Rough figures, taken from calculations and perturbed at random

- bixbyite Sc2O3, N_O-H_i complex: approximate HSE06 (remark: N_O–H_i(+5) may not be converged) depth of the +5/+3 level below the CBM 5.03 eV
- 3C-SiC, extra H atom between lattice sites paired with B on the C sublattice at nearest-neighbour distance: approximate HSE06 charge transition level (+1/0) below the conduction band minimum 2.17 eV
- beta-Ga2O3 (space group C2/m), Be-on-Ga substitution directly beside Ge substituting for Ga: approximate HSE06 transition level below conduction band (+1/0) 3.67 eV
- wurtzite GaN (space group P63mc), Be on Ga's site next to Mg on Ga's site: approximate HSE06 E_C − ε(-1/-2) 2.17 eV
- α-Al2O3, C_Al-Zn_Al pair: approximate HSE06 ε(+2/+1) measured down from the conduction band edge 7.76 eV
- low quartz (SiO2), nearest-neighbor pair of interstitial H and F replacing an O atom: approximate HSE06 ε(0/-2) measured down from the conduction band edge 0.58 eV
- zircon-type ZrSiO4, complex of an extra H atom between lattice sites and substitutional P on the Si site at nearest-neighbour separation: approximate HSE06 distance of the +2/0 level below the conduction band 2.61 eV